Machine-learning estimates, not calculations

monoclinic HfO2, one Co atom in an interstitial position and Sc substituting for Hf side by side / estimated HSE06 (remark: shallow levels aren't counted) / transition level below conduction band (+2/+1) 4.04 eV